Calculated results with some random noise added

* aluminum oxide in C2/m, monoclinic, diffusion of interstitial N, θ-phase, charge state -1: approximate r²SCAN migration barrier (along [0 1 0]) 0.66 eV
* 4H-silicon carbide, F_C-Ti_Si: approximate HSE transition level above valence band (+1/0) 2.1 eV
* ferroelectric orthorhombic hafnia, C_O-La_Hf: approximate HSE (remark: the host may rearrange around C_O–La_Hf(+5); C_O–La_Hf(+5) may not be converged) transition level below conduction band (+5/+1) 3.47 eV